{"formula": "VCrGe2", "sg": "Pbam", "case": "(201) surface", "xc": "an ML model of the study of adsorption in HSE06 (starting from r2SCAN's structures)", "OH adsorption energy (HSE06) [eV]": -0.96}